Estimates for ideal, clean interfaces

Fm-3m Au(111) deposited on Pm-3m LuMg(100) by ML-predicted r²SCAN+rVV10 -> separation work 3.9 J m-2
Pm-3m PdCu3(111) deposited on R-3 MgTiO3(0001) by ML-predicted r²SCAN+rVV10 (remark: this method failed a lab check: work of separation) -> separation work 0.9 J m-2
P4/nmm ZrSiS(001) on P63/mmc BN(0001) by ML-predicted r²SCAN+rVV10 (remark: this method failed a lab check: work of separation) -> separation work 0.3 J m-2
F-43m CdS(110) deposited on R-3m CuFeO2(01-12) by ML-predicted r²SCAN+rVV10 -> separation work 0.6 J m-2
Aem2 Ta3S2(010) on Fm-3m Mg2Sn(110) by ML-predicted r²SCAN+rVV10 (remark: this method failed a lab check: work of separation) -> separation work 0.6 J m-2
Pnma NiGe(001) on I41/amd TiO2(101) by ML-predicted r²SCAN+rVV10 (remark: this method failed a lab check: work of separation) -> separation work 0.6 J m-2
P-62m Pd2Si(11-21) deposited on I4/mcm Nb5Si3(110) by ML-predicted r²SCAN+rVV10 -> separation work 3.7 J m-2
Cmc2_1 Bi2SiO5(110) deposited on P2_1/c Sr2B2O5(001) by ML-predicted r²SCAN+rVV10 -> separation work 1.5 J m-2
Pm-3m CoAl(110) deposited on Pa-3 PtP2(110) by ML-predicted r²SCAN+rVV10 (remark: this method failed a lab check: work of separation) -> separation work 3.2 J m-2
P-4m2 InGaAs2(100) [zincblende (110)] on F-43m CuI(110) by ML-predicted r²SCAN+rVV10 -> separation work 0.9 J m-2
I4/mcm Ir3Si(101) deposited on Pm-3m MgAg(110) by ML-predicted r²SCAN+rVV10 -> separation work 3.4 J m-2
Fm-3m Rb2SnCl6(110) on R3m Sb2TeSe2(0001) by ML-predicted r²SCAN+rVV10 -> separation work 0.2 J m-2
P-3m1 CaO2H2(0001) deposited on R3m InSe(0001) by ML-predicted r²SCAN+rVV10 -> separation work 0.2 J m-2
Pm-3m HoRh(111) on R-3m Ba3P2O8(0001) by ML-predicted r²SCAN+rVV10 (remark: this method failed a lab check: work of separation) -> separation work 0.9 J m-2
Im-3m Mo(100) on R-3m KNdTe2(10-11) by ML-predicted r²SCAN+rVV10 (remark: this method failed a lab check: work of separation) -> separation work 1.2 J m-2
Cmcm TiSi2(021) on P63/mmc Sm(0001) by ML-predicted r²SCAN+rVV10 -> separation work 2.9 J m-2